## AsCoSnSe₄ in Imma
ML-HSE06 hybrid DFT results
predicted energy band gap: 0.00 eV

## Zn5H5N5 in P31m
ML-HSE06 hybrid DFT results
predicted energy band gap: 2.62 eV

## RbPdH₂ in Cmcm
ML-HSE06 hybrid DFT results
predicted energy band gap: 0.00 eV

## Fr2Ag2TiSe4 in C222
ML-HSE06 hybrid DFT results
predicted energy band gap: 2.35 eV

## Sr2CaP4 in Fdd2
ML-DD-r2SCANH with spin-orbit coupling results
predicted energy band gap: 1.69 eV

## KGeNbO₅ in C2/c
ML-GW (G0W0 from r2SCAN) results
predicted energy band gap: 5.14 eV

## LiGa(PO4)F in C2/c
ML-HSE06 hybrid DFT results
predicted energy band gap: 6.66 eV

## Ag2SiS3 in P21/c
ML-evGW0 results
predicted energy band gap: 2.89 eV

## CaTe2F10 in C2/c
ML-HSE06 hybrid DFT results
predicted energy band gap: 6.65 eV

## C₁₆H₈F₂N₂O₂ in P2₁/c
ML-HSE06 hybrid DFT results
predicted energy band gap: 3.24 eV

## RbLaW₂O₈ in Pbcn
ML-HSE06 hybrid DFT results
predicted energy band gap: 5.39 eV

## C32H26O2 in P-1
ML-HSE06 hybrid DFT results
predicted energy band gap: 2.94 eV

## BaCo(SO4)2 in R-3
ML-HSE06 hybrid DFT results
predicted energy band gap: 5.05 eV

## Ca₃Al₃Ge₂TaO₁₄ in P321
ML-HSE06 hybrid DFT results
predicted energy band gap: 5.97 eV

## BaLu₂PtO₅ in P4̄b2
ML-HSE06 hybrid DFT results
predicted energy band gap: 3.90 eV

## SrW₂F₁₀ in C2/c
an ML model of an optimally tuned hybrid with spin-orbit coupling results
predicted energy band gap: 4.50 eV

## AlO(NO₃) in I4̄
ML-HSE06 hybrid DFT results
predicted energy band gap: 5.56 eV

## CuSiB6 in Imma
ML-HSE06 hybrid DFT results
predicted energy band gap: 1.64 eV

## NH₄AlF₄ in F222
ML-HSE06 hybrid DFT results
predicted energy band gap: 9.20 eV

## Ba₅As₂O₂ in Ima2
ML-G0W0 with spin-orbit coupling results
predicted energy band gap: 1.87 eV

## WMnS₄ in P2₁
ML-HSE06 hybrid DFT results
predicted energy band gap: 0.92 eV

## MgIn2GeN4 in Pc
ML-G0W0 with spin-orbit coupling results
predicted energy band gap: 2.27 eV

## TbGaO₂(OH)₂ in P1̄
ML-HSE06 hybrid DFT results
remark: 4f levels left out
predicted energy band gap: 5.52 eV

## Ca₄YbO(LaO₃)₃ in P4/n
ML-HSE06 hybrid DFT results
predicted energy band gap: 4.68 eV

## CsLaMnTe₃ in Cmcm
ML-HSE06 hybrid DFT results
predicted energy band gap: 2.42 eV

## Cs₂ZrTe₃O₁₂ in P4₃32
ML-HSE06 hybrid DFT results
predicted energy band gap: 3.34 eV

## Cd₄Fe₆Te₁₃ in I4̄3m
ML-HSE06 hybrid DFT results
predicted energy band gap: 1.38 eV

## Cs₄Bi₂IBrCl₁₀ in P4mm
ML-HSEsol results
predicted energy band gap: 1.79 eV

## CuMnTeS in Cc
ML-DD-RSH-CAM with spin-orbit coupling results
predicted energy band gap: 0.79 eV

## RbBaScCl₆ in P3̄1c
ML-HSE06 hybrid DFT results
predicted energy band gap: 5.84 eV

## AuSeO₃ in P1̄
ML-HSE06+D3 results
predicted energy band gap: 2.25 eV

## Rb₄LiCuAl₂P₄ in Pmm2
ML-HSE06 hybrid DFT results
predicted energy band gap: 1.35 eV